# Output of a DFT surrogate for possibly hypothetical materials

monolayer Bi2Se3 on NiSi2(110) was studied in ML-r2SCAN+rVV10, where its unrelaxed work of separation equals 0.42 J/m².
the 1L phosphorene/RuO2(110) interface was studied in ML-r2SCAN+rVV10, where its unrelaxed work of separation equals 2.14 J/m².
the 1L SnS/Cr(110) interface was studied in ML-r2SCAN+rVV10, where its unrelaxed work of separation equals 4.24 J/m².
Within ML-r2SCAN+rVV10, monolayer MoS2 on Ni(110) is found to have a unrelaxed work of separation of 1.74 J/m².
the 1L BiOI/Au(111) interface was studied in ML-r2SCAN+rVV10, where its unrelaxed work of separation equals 0.43 J/m².
Within ML-r2SCAN+rVV10, monolayer SnSe on V(110) is found to have a unrelaxed work of separation of 4.39 J/m².
Within ML-r2SCAN+rVV10, monolayer arsenene on NiSi2(111) is found to have a unrelaxed work of separation of 0.73 J/m².
the 1L GaS/Cr(110) interface was studied in ML-r2SCAN+rVV10, where its unrelaxed work of separation equals 1.52 J/m².
Within ML-r2SCAN+rVV10, the 1L GeSe/Ta(111) interface is found to have a unrelaxed work of separation of 5.66 J/m².
Within ML-r2SCAN+rVV10, the 1L α-In2Se3 (octahedral In down)/CoSi2(111) interface is found to have a unrelaxed work of separation of 1.21 J/m².
Within ML-r2SCAN+rVV10, monolayer WSi2N4 on Sn(101) is found to have a unrelaxed work of separation of 0.29 J/m².
Within ML-r2SCAN+rVV10, monolayer HfSe2 on Cu(110) is found to have a unrelaxed work of separation of 1.00 J/m².
the 1L phosphorene/Co(0001) interface was studied in ML-r2SCAN+rVV10, where its unrelaxed work of separation equals 3.27 J/m².
the 1L MoSe2/Ir(111) interface was studied in ML-r2SCAN+rVV10, where its unrelaxed work of separation equals 1.24 J/m².
Within ML-r2SCAN+rVV10, monolayer PbI2 on Re(10-10) is found to have a unrelaxed work of separation of 0.66 J/m².
the 1L PdSe2/NbN(100) interface was studied in ML-r2SCAN+rVV10, where its unrelaxed work of separation equals 2.61 J/m².